Estimated by a model fitted to DFT

With ML-predicted r2SCAN+rVV10, we obtain for Li(100) [Im-3m] deposited on FeS2(100) [Pa-3] (remark: this method failed a lab check: work of separation) a work per unit area to separate the interface into two free surfaces of 1.7 J m⁻².

Calculations on Hf5Si3(10-10) [P6_3/mcm] deposited on TiIr3(110) [Pm-3m] with ML-predicted r2SCAN+rVV10 yield a work per unit area to separate the interface into two free surfaces of 6 J m⁻².